Properties predicted by machine learning for real and hypothetical materials.

[ML-r²SCAN] SrCdZn2O4(110) surface [#121]: VBM depth below vacuum = 4.94 eV
[ML-HSE06] LiTaF6 (lithium hexafluorotantalate) [#148], Ce_Ta (remark: further charges may be stable): charge-state transition level (-/0) referenced to the VBM = 2.93 eV
[ML-DD-RSH-CAM with spin-orbit coupling] K5HgP3S8 [#72]: predicted band gap Eg = 4.16 eV
[ML-r²SCAN+rVV10] RaSc2Te4 [C2/m], temperature: 300: average lattice thermal conductivity κL at room temperature without isotope scattering (Boltzmann transport equation, r2SCAN) = 1.72 W m-1 K-1